Task: estimate the ML-r²SCAN+rVV10 with HSE06 band edges result for the Hf-terminated orthorhombic perovskite-structured SrHfO3(101)/Tl(0001) interface.
Answer: electron barrier 2.36 eV